| Formula | Symmetry | Theory | E_form [eV/atom] |
|---|---|---|---|
| orthorhombic MnRhPtGa | Pmmm | ML-r²SCAN | -0.7 |
| orthorhombic Ti₉In₃Sb₂Mo₆Rh₂₀ | Cmm2 | ML-r²SCAN | -0.6 |